Output of a DFT surrogate.

When NaZnSbO4 (space group P-1, No. 2) is calculated with ML-DFT (r2SCAN), the electronic permittivity is 3.26.